Surrogate-model predictions

At the ML-estimated HSE06 level, a lutetium–lutetium defect pair (LuHf–LuHf) in o-HfO2 (space group Pca21) shows a binding energy (positive if they attract) (Fermi level at the host's own trapped hole's level) of 0.69 eV. According to estimated HSE06, La on Hf's site next to Zr on O's site in HfZrO4 (space group Pc) (an ordered alloy) has a binding energy (positive if they attract) (Fermi level at the host's own trapped hole's level) of 0.95 eV. According to ML-HSE06, a rhenium–sulfur defect pair (ReGa–SN) in wurtzite GaN has a binding energy (positive if they attract) (Re_Ga(+2) + S_N(+1) → Re_Ga–S_N(+3)) of -1.27 eV. At the ML-estimated HSE06 level, a copper–strontium defect pair (CuZr–SrZr) in monoclinic ZrO2 shows a binding energy (positive if they attract) (Cu_Zr(-3) + Sr_Zr(-2) → Cu_Zr–Sr_Zr(-5)) of -0.67 eV. At the estimated HSE06 level, a vacancy–iron defect pair (V_C–Fe_i) in 4H-SiC shows a binding energy (positive if they attract) (v_C(0) + Fe_i(+1) → v_C–Fe_i(+1)) of 2.46 eV.